Task: estimate the ML-r²SCAN result for rhombohedral Mn3Cd2CuGe2Te4S4 (R3m) (at T = 300 K).
Answer: lattice contribution to thermal conductivity in the isotopically pure limit 1.5 W/(m·K)

Task: estimate the ML-r2SCAN+rVV10 result for rhombohedral Na4Bi3InS8 (R-3m).
Answer: r2SCAN-BTE orientationally averaged lattice thermal conductivity at 300 K in the isotopically pure limit 1.5 W/(m·K)

Task: estimate the ML-r2SCAN+rVV10 result for monoclinic KBSe4 (C2/c) (at T = 300 K).
Answer: lattice contribution to thermal conductivity in the isotopically pure limit 0.8 W/(m·K)

Q: What does ML-r2SCAN+rVV10 give for tetragonal Mg2TeSe (I-42d) (at T = 300 K)?
A: The lattice contribution to thermal conductivity in the isotopically pure limit is 11 W/(m·K).

Q: What does ML-r2SCAN+rVV10 give for TiSiTe4 (Cmc21)?
A: The r2SCAN-BTE orientationally averaged lattice thermal conductivity at 300 K in the isotopically pure limit is 4 W/(m·K).

Task: estimate the ML-r²SCAN result for Cu2ZnSiSe4 (I-4) (temperature: 300).
Answer: r2SCAN-BTE orientationally averaged lattice thermal conductivity at 300 K in the isotopically pure limit 5 W/(m·K)

Task: estimate the ML-r2SCAN+rVV10 result for CuS4N2H4Cl2 (Cc) (at 300 K).
Answer: lattice contribution to thermal conductivity in the isotopically pure limit 1.1 W/(m·K)

Q: What does ML-r2SCAN+U give for triclinic NaFe(SeO4)F (P-1) (at T = 300 K)?
A: The lattice contribution to thermal conductivity in the isotopically pure limit is 1.5 W/(m·K).

Task: estimate the ML-r²SCAN result for tetragonal Ba2Mg2As2O (I4/mmm) (at T = 300 K).
Answer: lattice contribution to thermal conductivity in the isotopically pure limit 4 W/(m·K)

Task: estimate the ML-r²SCAN result for Bi4CuSnIr7Se11 (R3).
Answer: r2SCAN-BTE orientationally averaged lattice thermal conductivity at 300 K in the isotopically pure limit 1.1 W/(m·K)

Task: estimate the ML-r2SCAN+rVV10 result for PbGe3Se4 (Pmn21) (temperature: 300).
Answer: r2SCAN-BTE orientationally averaged lattice thermal conductivity at 300 K in the isotopically pure limit 1.3 W/(m·K)

Task: estimate the ML-r²SCAN result for Ba2SnB6O12 (R-3c) (at 300 K).
Answer: lattice contribution to thermal conductivity in the isotopically pure limit 1.0 W/(m·K)

Task: estimate the ML-r2SCAN+U result for monoclinic Hf3U2Zn6Mo4O28 (C2/c) (at T = 300 K).
Answer: lattice contribution to thermal conductivity in the isotopically pure limit 2.7 W/(m·K)

Q: What does ML-r²SCAN give for monoclinic Ba4GeAs2Se2 (P2/m) (at T = 300 K)?
A: The lattice contribution to thermal conductivity in the isotopically pure limit is 1.7 W/(m·K).

Task: estimate the ML-r2SCAN+U result for monoclinic Y11MnW12O48 (P2/m) (at T = 300 K).
Answer: lattice contribution to thermal conductivity in the isotopically pure limit 5 W/(m·K)

Q: What does ML-r²SCAN give for Sr4AlVO8 (Pc) (temperature: 300)?
A: The r2SCAN-BTE orientationally averaged lattice thermal conductivity at 300 K in the isotopically pure limit is 1.2 W/(m·K).

Task: estimate the ML-r²SCAN result for triclinic NdFeO3 (P-1) (at T = 300 K).
Answer: lattice contribution to thermal conductivity in the isotopically pure limit 3 W/(m·K)

Task: estimate the ML-r2SCAN+U result for monoclinic Li4NiPdO6 (C2) (at T = 300 K).
Answer: lattice contribution to thermal conductivity in the isotopically pure limit 9 W/(m·K)

Q: What does ML-r²SCAN give for trigonal Ba3LiLuCu6Se8 (P3m1) (at T = 300 K)?
A: The lattice contribution to thermal conductivity in the isotopically pure limit is 1.0 W/(m·K).

Task: estimate the ML-r²SCAN result for trigonal Ac2O2Se (P-3m1) (at T = 300 K).
Answer: lattice contribution to thermal conductivity in the isotopically pure limit 10 W/(m·K)

Q: What does ML-r²SCAN give for monoclinic Sn2TeS (P21/m) (at T = 300 K)?
A: The lattice contribution to thermal conductivity in the isotopically pure limit is 1.1 W/(m·K).

Task: estimate the ML-r2SCAN+rVV10 result for tetragonal Mg2Hg3O5 (I-4m2).
Answer: r2SCAN-BTE orientationally averaged lattice thermal conductivity at 300 K in the isotopically pure limit 5 W/(m·K)

Q: What does ML-r²SCAN give for orthorhombic KAgNbOF5 (Pna21) (at T = 300 K)?
A: The lattice contribution to thermal conductivity in the isotopically pure limit is 0.6 W/(m·K).

Q: What does ML-r2SCAN+rVV10 give for hexagonal CsScS2 (P63/mmc) (temperature: 300)?
A: The r2SCAN-BTE orientationally averaged lattice thermal conductivity at 300 K in the isotopically pure limit is 4 W/(m·K).

Task: estimate the ML-r2SCAN+rVV10 result for Mn2HfO4 (C2/m) (at 300 K).
Answer: lattice contribution to thermal conductivity in the isotopically pure limit 8 W/(m·K)

Task: estimate the ML-r²SCAN result for monoclinic In2CrO6 (C2/c) (at T = 300 K).
Answer: lattice contribution to thermal conductivity in the isotopically pure limit 1.7 W/(m·K)

Q: What does ML-r2SCAN+U give for monoclinic Mg2V3O8 (C2/m) (at T = 300 K)?
A: The lattice contribution to thermal conductivity in the isotopically pure limit is 7 W/(m·K).

Task: estimate the ML-r²SCAN result for Mg2NiSe3 (Cmc21) (temperature: 300).
Answer: r2SCAN-BTE orientationally averaged lattice thermal conductivity at 300 K in the isotopically pure limit 6 W/(m·K)

Q: What does ML-r2SCAN+U give for monoclinic NiVO4 (C2/m) (at T = 300 K)?
A: The lattice contribution to thermal conductivity in the isotopically pure limit is 10 W/(m·K).

Q: What does ML-r2SCAN+rVV10 give for monoclinic Y4Bi2Te6O3 (Cc)?
A: The r2SCAN-BTE orientationally averaged lattice thermal conductivity at 300 K in the isotopically pure limit is 1.2 W/(m·K).

Q: What does ML-r2SCAN+U give for orthorhombic K5PuNi3F14 (Fmm2) (at T = 300 K)?
A: The lattice contribution to thermal conductivity in the isotopically pure limit is 1.2 W/(m·K).

Q: What does ML-r²SCAN give for monoclinic LaAsO2(O2) (Cm) (at T = 300 K)?
A: The lattice contribution to thermal conductivity in the isotopically pure limit is 4 W/(m·K).